Learned estimates of DFT results for possibly hypothetical materials (not calculations).

## monoclinic ClF·HF (#4)
ML-r²SCAN results
estimated band gap: 3.63 eV

## NiTa2O6 (P42/mnm), (110) surface, from the bulk band edges
ML-HSE06 results
ionization potential: 8.66 eV

## tetragonal Hf24ZrGe7O64 (#111)
ML-HSE06 results
electronic permittivity: 4.18

## monoclinic Sr2AcNbO6 (#14), (1 1 1) slab
ML-r²SCAN results
ionization potential: 5.34 eV

## Cu2(PO4)(OH) (P21/c)
ML-HSE06 results
estimated band gap: 3.85 eV

## YN (Pmmn)
ML-r²SCAN results
electron effective mass: 0.30 m_e

## Mo3Ru/a-HfO2 interface, interfacial oxygen 2 nm⁻²
ML-r²SCAN results
remark: a learned potential made the glass
unrelaxed work of separation: 2.98 J/m²

## Er5Ga3 on diamond(110)
ML-r2SCAN with HSE06 band edges results
remark: this method failed a lab check; 4f levels left out
electron barrier: 4.21 eV

## HfAl6 (Cmcm), neutral Hf vacancy, Hf-rich
ML-r²SCAN results
formation energy: 2.34 eV

## triclinic La16Mo15O48Te (#2), (1 0 -1) slab
ML-r2SCAN+U results
surface energy: 1.34 J/m2

## Ge/In0.4375Ga0.5625As0.3125P0.6875 on Si0.75Ge0.25(001)
ML-HSE06 + spin-orbit coupling results
remark: this method failed a lab check
hole barrier from the first layer into the second: 0.79 eV

## orthorhombic Ba5Ge5N2 (#44)
ML-HSE06 results
estimated band gap: 0.00 eV

## La dissolved in Ag at 450 K
ML-r²SCAN results
free energy of segregation to grain boundaries: -0.98 eV

## tetragonal Sr8Rh8O23 (#107), neutral vacancy on the Sr sublattice (VSr), Sr-rich conditions
ML-r2SCAN+U results
formation energy: 7.47 eV

## Na3VOSe3 (Cmc21)
ML-r²SCAN results
hole mass: 2.66 m_e

## triclinic La3GdAl3GaO12 (#2), (3 0 -1) slab
ML-r²SCAN results
ionization potential: 6.29 eV